Machine-learning estimates, not calculations

When V(110) on C(111) (diamond structure) is calculated with surrogate r2SCAN+rVV10 (remark: this method failed its lab check), the work of separation is 3.45 J/m².

When Pm-3m ZrIr3(100) on Pm-3m HfRu(111) is calculated with surrogate r2SCAN+rVV10, the work of separation is 5 J/m².

When hexagonal PtSb(10-10) on bcc W(110) is calculated with surrogate r2SCAN+rVV10, the work of separation is 2.79 J/m².

We ran surrogate r2SCAN+rVV10 on monoclinic Ga2Se3(010) on trigonal Si3N4(10-10) and found that its work of separation is 1.7 J/m².

We ran surrogate r2SCAN+rVV10 on cubic TiW(110) [bcc (110)] on bcc Na(110) and found that its work of separation is 1.28 J/m².

We ran surrogate r2SCAN+rVV10 on hexagonal Dy(10-10) on cubic SrTiO3(100) (remark: this method failed a lab check: work of separation) and found that its work of separation is 2.81 J/m².

When Im-3m Fe(110) on F-43m InP(111)B is calculated with surrogate r2SCAN+rVV10 (remark: this method failed a lab check: work of separation), the work of separation is 2.85 J/m².

When monoclinic NbSb2(001) on cubic ScSb(100) is calculated with surrogate r2SCAN+rVV10, the work of separation is 1.54 J/m².

We ran surrogate r2SCAN+rVV10 on cubic ScAuSn(100) on orthorhombic RuAs2(101) and found that its work of separation is 2.29 J/m².

We ran surrogate r2SCAN+rVV10 on Zr-terminated CaZrO3(010) with a Hf(0001) overlayer (remark: this method failed a lab check: a work of adhesion's change between two substrates) and found that its work of separation is 2.18 J/m².

When trigonal HfSe2(0001) on orthorhombic InGaN2(010) [wurtzite (10-10)] is calculated with surrogate r2SCAN+rVV10, the work of separation is 0.53 J/m².

We ran surrogate r2SCAN+rVV10 on bcc Li(110) on cubic Li2AgSb(100) (remark: this method failed a lab check: work of separation) and found that its work of separation is 1.22 J/m².

When orthorhombic Ca2SnO4(010) on hexagonal K3As(0001) is calculated with surrogate r2SCAN+rVV10, the work of separation is 1.19 J/m².

When AgMg(110) on Ta2O5(111) (B-type pentoxide structure) is calculated with surrogate r2SCAN+rVV10 (remark: this method failed a lab check: a work of adhesion's change between two substrates), the work of separation is 1.14 J/m².

When orthorhombic Sr2SnS4(010) on orthorhombic LaInO3(100) is calculated with surrogate r2SCAN+rVV10, the work of separation is 0.91 J/m².

When tetragonal ZrO2(100) on rhombohedral Bi2Te2S(0001) is calculated with surrogate r2SCAN+rVV10, the work of separation is 0.46 J/m².